Estimates, from a fitted model

# ML-estimated band gap [eV]; ML-estimated energy of formation [eV/at.]; ML-estimated highest optical phonon frequency [cm^-1]; ML-estimated thermal conductivity κ [W/(m K)]; ML-estimated volume per atom [Å³ per atom]
Cd$_{3}$In$_{2}$S$_{6}$ is 2.5, -0.72, 360, 1.9, 24.3
WSe$_{0.24}$S$_{1.76}$ is 2.0, -0.86, 450, 51, 18.11
Na$_{0.75}$K$_{0.25}$MnSb is 0.76, -0.40, 230, 3.0, 26.4
trigonal SiS$_{0.6}$O$_{1.4}$ (space group P3$_{2}$21) is 6.8, -2.49, 1000, 5.4, 15.87
K$_{3}$WO$_{3}$N is 3.8, -1.79, 1100, 1.3, 19.80
Sm$_{2}$MnO$_{4}$ is 3.2, -3.30, 600, 2.7, 13.87
monoclinic Nd$_{2}$As$_{3}$H$_{5}$O$_{10}$ (space group P2$_{1}$/c) is 4.7, -1.89, 1900, 1.4, 12.36
Rb$_{2}$TbBiGe$_{4}$O$_{12}$ is 3.7, -2.14, 900, 1.3, 16.41